Estimated by a model fitted to DFT

## cubic cobalt monosilicide (110) with a cubic sodium(100) overlayer
ML-estimated r2SCAN+rVV10 results
W_sep: 1.51 J m⁻²

## cubic Ba₃SnO(110) with a cubic SrTl(110) overlayer
ML-estimated r2SCAN+rVV10 results
W_sep: 0.75 J m⁻²